Estimated by a model fitted to DFT

[ML-predicted HSE06 hybrid DFT] alpha-quartz silicon(IV) oxide [P3221], arsenic–scandium defect pair (As_{Si}–Sc_{Si}): binding energy (positive if they attract) (As_Si(+1) + Sc_Si(-1) → As_Si–Sc_Si(0)) = 1.41 eV
[ML-predicted HSE06 hybrid DFT] indium gallium zinc oxide [P2/m], magnesium–phosphorus defect pair (Mg_{Ga}–P_{Ga}), an ordered alloy: binding energy (positive if they attract) (Mg_Ga(-1) + P_Ga(+2) → Mg_Ga–P_Ga(+1)) = 0.91 eV
[ML-HSE06 hybrid DFT] theta-aluminum(III) oxide, lanthanum–tantalum defect pair (La_{Al}–Ta_{Al}): binding energy (positive if they attract) (La_Al(0) + Ta_Al(0) → La_Al–Ta_Al(0)) = 0.38 eV
[ML-estimated HSE06 hybrid DFT] wurtzite gallium mononitride, germanium–chromium defect pair (Ge_{Ga}–Cr_{i}): binding energy (positive if they attract) (between neutral defects) = 0.2 eV
[estimated HSE06 hybrid DFT] 4H-SiC [P63mc], In on C's site next to interstitial F: binding energy (positive if they attract) (In_C(+1) + F_i(-1) → In_C–F_i(0)) = 1.58 eV
[ML-predicted HSE06 hybrid DFT] rhombohedral lanthanum aluminium oxide [R-3c], germanium–chlorine defect pair (Ge_{La}–Cl_{i}): binding energy (positive if they attract) (Ge_La(+1) + Cl_i(+2) → Ge_La–Cl_i(+3)) = 0.67 eV
[ML-HSE06 hybrid DFT] diamond cubic Si [Fd-3m], interstitial Na next to interstitial Ni: binding energy (positive if they attract) (Fermi level at the conduction band's bottom) = 0.06 eV
[ML-estimated HSE06 hybrid DFT] hexagonal boron nitride, fluorine–strontium defect pair (F_{N}–Sr_{B}): binding energy (positive if they attract) (between neutral defects) = 5.49 eV
[ML-HSE06 hybrid DFT] tetragonal strontium titanium trioxide [I4/mcm], phosphorus–tantalum defect pair (P_{Sr}–Ta_{Sr}): binding energy (positive if they attract) (P_Sr(+1) + Ta_Sr(+2) → P_Sr–Ta_Sr(+3)) = 0.39 eV
[ML-estimated HSE06 hybrid DFT] baddeleyite-type hafnium(IV) oxide, indium–manganese defect pair (In_{Hf}–Mn_{i}): binding energy (positive if they attract) (between neutral defects) = 3.38 eV
[surrogate HSE06 hybrid DFT] cubic indium monophosphide [F-43m], arsenic–nitrogen defect pair (As_{In}–N_{P}): binding energy (positive if they attract) (As_In(+2) + N_P(0) → As_In–N_P(+2)) = -0.08 eV
[estimated HSE06 hybrid DFT] wurtzite AlN [P63mc], vacancy of N next to interstitial vanadium (V, which isn't a vacancy): binding energy (positive if they attract) (between neutral defects) = 2.87 eV